Machine-learning estimates, not calculations

- α-quartz GeO2 (P3121), Ga on O's site next to Ti on Ge's site: ML-HSE06 pair binding energy ((Ga_O-Ti_Ge)¹⁻ from Ga_O¹⁻ + Ti_Ge⁰, positive = bound) 0.12 eV
- diamond cubic silicon, (As_Si + B_Si) complex: surrogate HSE06 pair binding energy (EF = Ev + Eg/2, positive = bound) 0.37 eV